ML estimates (not calculations):

[ML-r2SCAN+rVV10] C₁₄H₁₃N₃O in P2₁, no. 4: hole mass = 9 m_e
[ML-DFT-r2SCAN] Ge₂As₂S₇ in Pc, no. 7: hole mass = 2.7 m_e
[an ML model of the study of adsorption in HSE06 (starting from r2SCAN's structures)] IrSi (iridium monosilicide) in Cmcm, no. 63, (100) facet: adsorption energy of S by HSE06 = -0.7 eV
[ML-DFT-r2SCAN] Zr (zirconium) in P6/mmm, no. 191, dilute-limit In incorporation: heat of solution from its element = -0.9 eV